Machine-learning estimates, not calculations

{"compound": "zinc oxide (ZnO)", "system": "(Mg(Zn)–Mn(i)) defect complex", "method": "ML-estimated HSE06", "binding energy (positive if they attract) (Fermi level at the valence band's top) [eV]": -0.09}
{"compound": "zinc-blende GaSb", "space_group": "F-43m", "system": "Fe on Ga's site next to Re on Ga's site", "method": "ML-HSE06", "binding energy (positive if they attract) (Fe_Ga(-1) + Re_Ga(0) → Fe_Ga–Re_Ga(-1)) [eV]": 0.1}
{"compound": "HZO (HfZrO4)", "space_group": "Pc", "system": "(C(O)–Co(i)) defect complex, an ordered alloy", "method": "surrogate HSE06", "remark": "shallow levels aren't counted", "transition level below conduction band (0/-1) [eV]": 2.27}
{"compound": "wurtzite BeO", "space_group": "P63mc", "system": "Cl on O's site next to P on O's site", "method": "ML-estimated HSE06", "remark": "shallow levels aren't counted", "transition level above valence band (+4/+3) [eV]": 0.59}
{"compound": "garnet YAG", "space_group": "Ia-3d", "system": "diffusion of interstitial Br, q = -1", "method": "ML-estimated HSE06", "migration barrier [eV]": 1.02}
{"compound": "zircon-type ZrSiO4", "space_group": "I4_1/amd", "system": "diffusion of interstitial Cd, q = +2", "method": "estimated HSE06", "migration barrier [eV]": 0.13}
{"compound": "C", "space_group": "Fd-3m", "system": "Ga on C's site next to S on C's site", "method": "ML-estimated HSE06", "remark": "shallow levels aren't counted", "transition level above valence band (+1/0) [eV]": 3.92}
{"compound": "ordered crystalline IGZO", "space_group": "P2/m", "system": "diffusion of interstitial H, q = -1", "method": "ML-estimated HSE06", "migration barrier [eV]": 0.84}
{"compound": "aluminum nitride (AlN)", "system": "(Nb(Al)–S(N)) defect complex", "method": "ML-predicted HSE06", "binding energy (positive if they attract) (Nb_Al(0) + S_N(0) → Nb_Al–S_N(0)) [eV]": 1.24}
{"compound": "zinc-blende SiGe", "space_group": "F-43m", "system": "Lu on Si's site next to a vacancy of Si, an ordered alloy", "method": "ML-HSE06", "binding energy (positive if they attract) (Lu_Si(-1) + v_Si(-1) → Lu_Si–v_Si(-2)) [eV]": 0.41}
{"compound": "A-type lanthanum oxide", "system": "(F(O)–Mg(La)) defect complex", "method": "ML-estimated HSE06", "remark": "shallow levels aren't counted", "transition level above valence band (+1/0) [eV]": 0.64}
{"compound": "monoclinic hafnium oxide", "system": "(Lu(Hf)–N(i)) defect complex", "method": "ML-estimated HSE06", "remark": "shallow levels aren't counted", "transition level above valence band (0/-1) [eV]": 2.83}